Properties predicted by machine learning for possibly hypothetical materials (not simulated directly):

an ML model of a learned potential predicts that amorphous gallium-tin-tellurium (44 at.% Ga, 27 at.% Sn and 29 at.% Te) has a density of 5.29 g/cm³. ML-r2SCAN+rVV10 with HSE06 band edges gives Au (110)/ML WSi2N4 (remark: this method failed a lab check) an electron barrier of 1.26 eV. ML-r2SCAN predicts that the (10-11) Nb2CuAl3 surface [R-3m] has a work function of 4.29 eV. ML-r2SCAN gives Y2CoAuAl4 [Fmmm] a plasma frequency of 3.03 eV. ML-r2SCAN+rVV10 predicts that TeAsS5O5 [C2] has a shear modulus of 7.9 GPa. ML-r2SCAN and HSE06 gives Zr(HPO4)F2 [P2] a static dielectric constant of 7.3. ML-r2SCAN+rVV10 gives PHS2 [Pna21] a formation energy of -0.16 eV per atom. ML-HSE06 gives a-Ta14.3Si10.7Sc8.3O60.7N6 (remark: a learned potential made the glass) a predicted gap with tail states of 4.33 eV. ML-r2SCAN with HSE06 band edges gives Cu on Zn's site in ZnTe [F-43m] (in the growth that favours it most) (remark: further charges may be stable) a formation energy with Fermi level in mid gap of -0.24 eV. ML-DD-RSH-CAM predicts that a tantalum self-interstitial in FeTaO4 [Pnnm] (remark: further charges may be stable) has a transition level above valence band (+1/0) of 3.87 eV. ML-r2SCAN predicts that Li2HgO4 [I41/amd] (remark: without LO-TO splitting) has a highest zone-center phonon frequency of 818 cm⁻¹. ML-r2SCAN predicts that Y6CuZn3 [P21/m] has a predicted band gap of 0.00 eV.